Approximate values: calculated results with some random noise added.

For Fm-3m CsF(110) on Pmc21 AlInN2(100) [wurtzite (11-20)], approximate r2SCAN+rVV10 with HSE06 band edges gives the conduction offset (film less substrate) as about 1.04 eV.
Approximate hybrid DFT (HSE06) energy relative to the main interface site (as an interstitial, in the interior of Si0.5Ge0.5) for the Si0.5Ge0.5/Si(111) heterojunction with Cu incorporated interstitially at the interface (1.95 x 10^14 cm^-2) (remark: another sort of site lies lower; the alloy is an ordered stand-in): about 0.2 eV.
Approximate hybrid DFT (HSE06) binding energy (positive if they attract) (between neutral defects) for a pair made of Mg substituting for Ga and Mg substituting for Ga in zinc blende gallium monoarsenide (#216): about -0.38 eV.
Note that the approximate DFT (r2SCAN) upper bound on the migration barrier (in all three dimensions) for vacancy-assisted diffusion of substitutional Zr on Ga sites in gallium sesquioxide (Ga2O3) (#12, β-phase, charge state -2) (remark: r2SCAN's barrier changed by -0.36 eV from the smaller supercell to the larger, so it may not be converged in the cell's size) is 3.60 eV.
Result for monolayer MoS2 contacted by Pb(111) (remark: this method failed a lab check: a barrier's change between two contacts, against spectra), approximate r2SCAN+rVV10 with HSE06 band edges level, electron barrier: about 0.24 eV.
Next is Cl on Te's site next to a vacancy of Zn in ZnTe (F-43m), where approximate hybrid DFT (HSE06) puts the transition level above valence band (0/-1) at 0.01 eV.
We report the approximate hybrid DFT (HSE06) binding energy (positive if they attract) (between neutral defects) for a pair made of Te substituting for As and Te substituting for As in CuAu-I ordered In0.5Ga0.5As (#115, chemically ordered alloy) as about -0.33 eV.
Question: For vacancy-assisted diffusion of substitutional Cr on Ir sites in iridium (Ir) (#225, fcc), what is the solute-vacancy binding energy (positive if they attract) in approximate DFT (r2SCAN)? Answer: -0.1 eV.
The entry for the Ge/Si0.25Ge0.75(001) heterojunction with Cu incorporated interstitially at the interface (1.59 x 10^14 cm^-2) (remark: another sort of site lies lower; the alloy is an ordered stand-in) records the approximate DFT (r2SCAN) segregation energy (from the interior of Ge) as -0.19 eV.
Method: approximate DFT (r2SCAN); property: top of the highest hop in which the guest moves; structure: vacancy-assisted diffusion of substitutional Fe on Al sites in aluminium nitride (AlN) (#186, wurtzite, charge state -3, unpaired electrons: 5); value: about 0.98 eV.
With the approximate DFT (r2SCAN) functional, the migration barrier (within the (0 0 1) plane) for Pt_i diffusion in beryllium monoxide (BeO) (#186, wurtzite, charge state 0) works out to about 1.26 eV.
What does approximate r2SCAN+rVV10 with HSE06 band edges give for the hole barrier from the lower sheet into the upper of Mo0.25W0.75Te2 on HfS2 (remark: unreliable, as it has next to no gap; this method failed a lab check: barrier for holes)? about -1.84 eV.
For the transition level above valence band (-2/-3) of Ta on Hf's site next to a vacancy of O in HfZrO4 (Pc, an ordered alloy), approximate hybrid DFT (HSE06) yields about 4.76 eV.
Entry for vacancy-assisted diffusion of substitutional Au on Ti sites in titanium (Ti) (#194, hcp): approximate DFT (r2SCAN) upper bound on the migration barrier (in all three dimensions) = about 1.21 eV.
Density functional theory with approximate DFT (r2SCAN) puts the top of the highest hop in which the guest moves for vacancy-assisted diffusion of substitutional In on Ti sites in titanium(IV) carbide (TiC) (#225, rock-salt) (remark: The search reached its limit of time before it had tried every likely hop, so a lower path is likelier than usual; The C atoms round a vacancy of Ti can bond to each other in many ways, of which a search meets only some) at 5.9 eV.
In approximate hybrid DFT (HSE06), the migration barrier (in all three dimensions) associated with Ge migration by the interstitial mechanism in MgO (Fm-3m, rock-salt, charge +2) is about 1.9 eV.
For a system consisting of a pair made of H in an interstitial position and Y substituting for Zr in ordered Hf0.5Zr0.5O2 (#7, chemically ordered alloy), the approximate PBE0 transition level above valence band (+1/0) is about 0.6 eV.
